Compound	Functional	Remark	Ideal work of separation [J/m2]
NaI (100) (Fm-3m)/AlAs (110) (F-43m) interface	ML-r2SCAN+rVV10	this method failed a lab check	0.23
P-3m1 MgI2(0001) on P-6m2 WC(10-10)	ML-r2SCAN+rVV10	this method failed a lab check	0.30
NdSe (100) (Fm-3m)/Ni3C (01-12) (R-3c) interface	ML-r2SCAN+rVV10	this method failed a lab check	2.47
Nb2B3 (010) (Cmcm)/PtCoO2 (0001) (R-3m) interface	ML-r2SCAN+rVV10	this method failed a lab check	6.47
LaSe (100) (Fm-3m)/C (111) (Fd-3m) interface	ML-r2SCAN+rVV10	this method failed a lab check	3.66
Fdd2 Au2O3(110) on F-43m GaAs(111)A, fit 4	ML-r2SCAN+rVV10	this method failed a lab check	3.39
Cr2AlC (0001) (P63/mmc)/InP (111)A (F-43m) interface, coincidence cell 2	ML-r2SCAN+rVV10	this method failed a lab check	3.26
Cs2ZrCl6 (110) (Fm-3m)/SiO2 (01-11) (P3221) interface	ML-r2SCAN+rVV10	this method failed a lab check	0.49
Hf2Te (001) (C2/m)/MoTe2 (001) (P21/m) interface	ML-r2SCAN+rVV10	this method failed a lab check	0.71
Na (110) (Im-3m)/Sm2O2Te (101) (I4/mmm) interface	ML-r2SCAN+rVV10	this method failed a lab check	0.73
HfO2 (110) (Fm-3m)/TiS2 (0001) (P-3m1) interface	ML-r2SCAN+rVV10	this method failed a lab check	0.59
Cs2TeCl6 (111) (Fm-3m)/TaO2 (110) (P42/mnm) interface	ML-r2SCAN+rVV10	this method failed a lab check	0.76